## Ni4SiC (space group C2/m)
ML-r2SCAN results
lowest plasmon energy ħω_pl: 20.0 eV

## FeSi2Os2Ru2Au (space group Fm-3m)
ML-r2SCAN results
lowest plasmon energy ħω_pl: 22.2 eV

## Pd9Ni23Cu7 (space group Ama2)
ML-r2SCAN results
lowest plasmon energy ħω_pl: 9.5 eV

## Bi2Pd3Te2 (space group C2/m)
ML-r2SCAN results
lowest plasmon energy ħω_pl: 15.0 eV